Estimated by a model fitted to DFT

wurtzite GaN (P6_3mc), defect pair of an interstitial C atom and an As-for-Ga substitution by ML-predicted HSE06 → complex binding energy (energy cost of separating the pair) for (As_{Ga}–C_{i})^{×} formed from As_{Ga}^{×} + C_{i}^{×} 1.88 eV
3C-SiC (F-43m), N on Si's site next to Zn on C's site by ML-HSE06 → complex binding energy (energy cost of separating the pair) for (N_{Si}–Zn_{C})^{×} formed from N_{Si}^{•} + Zn_{C}′ 2.76 eV
m-HfO2, defect pair of an interstitial N atom and an interstitial K atom by ML-HSE06 → complex binding energy (energy cost of separating the pair) for (K_{i}–N_{i})′′ formed from K_{i}^{•} + N_{i}′′′ 1.22 eV
wurtzite AlN (P63mc), K on Al's site next to interstitial Ni by ML-predicted HSE06 → complex binding energy (energy cost of separating the pair) for (K_{Al}–Ni_{i})^{••} formed from K_{Al}^{×} + Ni_{i}^{••} 1.27 eV
bixbyite In2O3, defect pair of an interstitial Na atom and an interstitial K atom by ML-estimated HSE06 → complex binding energy (energy cost of separating the pair) for EF = Ev + Eg/2 -0.22 eV
theta-Al2O3, defect pair of a P-for-Al substitution and a Ge-for-Al substitution by surrogate HSE06 → complex binding energy (energy cost of separating the pair) for (Ge_{Al}–P_{Al})^{•••} formed from Ge_{Al}^{•} + P_{Al}^{••} -1.03 eV
diamond-cubic Ge (Fd-3m), Ag on Ge's site next to Sb on Ge's site by ML-HSE06 → complex binding energy (energy cost of separating the pair) for EF = Ev + Eg/2 0.66 eV
cubic Y2O3 (Ia-3), C on O's site next to Te on O's site by ML-estimated HSE06 → complex binding energy (energy cost of separating the pair) for (C_{O}–Te_{O})′′ formed from C_{O}′′ + Te_{O}^{×} 0.67 eV